# Values estimated by a neural network for possibly hypothetical materials (not simulated directly)

## V3(WO4)2 in Cmce
ML-r2SCAN+U results
estimated band gap Eg: 0.84 eV

## BaSc4Si5O17 in #11
ML-r2SCAN results
bulk modulus B0: 127 GPa

## a-SiO2/(Ag,Nb)Ox/a-HfO2 (Ag:Nb = 75:25 in the interlayer)
ML-r2SCAN results
remark: a learned potential made the glass; this method failed a lab check; the HfO2 is largely crystalline
gate threshold voltage shift: -0.860 V

## RhP in P63/mmc, P and Rh on each other's sites, charge: 0
ML-r2SCAN results
defect formation energy E_form of a closely spaced antisite pair: 3.46 eV